# A fitted model's guesses for materials that may not exist (not calculations)

ML-HSE06+SOC run on CdS₀.₂₅Se₀.₃₇₅Te₀.₃₇₅–CdSe₀.₇₅Te₀.₂₅ heterointerface, (001) orientation, at the in-plane lattice constant of GaSb (remark: this method failed a lab check) finished: conduction band offset (CdSe₀.₇₅Te₀.₂₅ relative to CdS₀.₂₅Se₀.₃₇₅Te₀.₃₇₅) = -0.07 eV
ML-r2SCAN+rVV10 run on Y4TiN5 (I4/m), (001) surface finished: work function φ = 2.00 eV
ML-r2SCAN+U run on CoTi₂EuCa₄TeO₁₄ (P3m1, no. 156) finished: hole mass = 4.9 m₀
ML-DD-RSH-CAM run on CdCuAgSiTe₄ (I-4, no. 82), promethium dopant on a cadmium site (remark: further charges may be stable; 4f levels left out) finished: transition level ε(+/0) measured from the VBM = 1.25 eV
ML-r2SCAN+D3 run on melt-quenched amorphous germanium-arsenic-selenium-sulfur (16 at.% Ge, 27 at.% As, 10 at.% Se and 47 at.% S) (remark: a learned potential made the glass) finished: formation energy = -0.14 eV atom⁻¹
ML-r2SCAN on a learned potential's paths run on dizirconium carbide (Fd-3m, no. 227), zirconium vacancy (V(Zr)) diffusion, path: the easiest finished: E_mig = 2.60 eV
ML-r²SCAN run on melt-quenched amorphous Si-Y-Mg-La-O (cation ratio Si:Y:Mg:La = 61:19:11:9) (remark: a learned potential made the glass) finished: formation energy = -3.17 eV atom⁻¹
ML-r²SCAN run on Ta₂Hf₂MgC₂ (R-3m, no. 166) finished: shear modulus = 79 GPa
ML-r²SCAN run on C9H10N4O2S (P-1) finished: εs = 4.22
ML-r²SCAN run on NpNaS₂ (P4₂/mnm, no. 136) finished: electronic part of the relative permittivity at the r²SCAN level = 6.65
ML-r²SCAN run on solid solution of bromine in copper at a temperature of 700 K finished: intergranular segregation free energy = -1.12 eV
ML-r²SCAN run on Ta₃Na₆Cl₁₃ (Fm-3m, no. 225), (110) surface finished: ionization potential (IP) = 4.41 eV